Crystal  Functional  Remark  Threshold shift [V]
(Ca,In)O_x-inserted amorphous SiO2/HfO2 (inserted cations: 75% Ca, 25% In)  ML-r2SCAN  a learned potential made the glass; this method failed a lab check; the HfO2 is largely crystalline  -0.733
(Ce,W)O_x-inserted amorphous SiO2/HfO2 (inserted cations: 75% Ce, 25% W)  ML-r2SCAN  a learned potential made the glass; this method failed a lab check; the HfO2 is largely crystalline  -0.487
(Ga,Nd)O_x-inserted amorphous SiO2/HfO2 (inserted cations: 75% Ga, 25% Nd)  ML-r2SCAN  a learned potential made the glass; this method failed a lab check; the HfO2 is largely crystalline  -0.122
amorphous SiO2/HfO2 with an oxide layer of 50% Ca and 50% Ti  ML-r2SCAN  a learned potential made the glass; this method failed a lab check; the HfO2 is largely crystalline  -0.442